Values estimated by a neural network for real and hypothetical materials (not simulated directly)

At the ML-r2SCAN, against HSE06's band edges level, Sr at the Mg position (Sr_{Mg}) in Mg2MnTeO6 in R3, #146 shows a depth of the defect's deepest level from the nearer band edge of 0.68 eV.